Pt2CuIn in P4/mmm, neutral Cu vacancy, Cu-rich by ML-r2SCAN → defect formation enthalpy ΔH_f 0.85 eV
AlGa7Sb4As4 in P-42m, temperature: 300 by ML-r²SCAN+rVV10 → isotropic average of the lattice thermal conductivity tensor at 300 K without isotopic disorder (phonon Boltzmann equation, r2SCAN meta-GGA) 25.3 W/mK